Estimated by a model fitted to DFT

Within ML-predicted HSE06, W in place of one Ga atom paired with the As vacancy in zinc-blende GaAs (F-43m) (remark: shallow levels aren't counted) is found to have a thermodynamic +1/0 level above the valence band of 0.61 eV.
Within ML-HSE06, substitutional Na on the Zn site next to Na occupying one In site in crystalline InGaZnO4, with Ga and Zn ordered in rows is found to have a binding energy (positive if they attract) (Na_In(+1) + Na_Zn(0) → Na_In–Na_Zn(+1)) of 0.79 eV.
A nearest-neighbor pair of a Ta atom occupying an In site and a Lu atom occupying an In site in zinc-blende InP (F-43m) was studied in ML-predicted HSE06, where its energy gain upon Lu_In(0) + Ta_In(+2) → Lu_In–Ta_In(+2) equals 0.02 eV.
Mobile interstitial Cr carrying total charge +3 in In0.5Ga0.5As, with In and Ga in alternate (001) planes (the real alloy is mostly random) was studied in estimated HSE06, where its migration energy equals 1.04 eV.
Substitutional germanium on the boron sublattice next to interstitial hydrogen in cubic BN was studied in surrogate HSE06, where its neutral-state association energy equals 3.48 eV.
Within estimated r2SCAN, Mg on interstitial sites in charge state +2 in zinc-blende ZnTe is found to have a migration enthalpy of 0.75 eV.
Within estimated HSE06, Sn on La's site next to interstitial N in A-type La2O3 is found to have a binding energy (positive if they attract) (between neutral defects) of 2.44 eV.
Diffusing I interstitials in the -1 charge state in C (Fd-3m) (diamond-cubic) was studied in ML-r2SCAN, where its energy barrier for diffusion (excluding formation) equals 6.28 eV.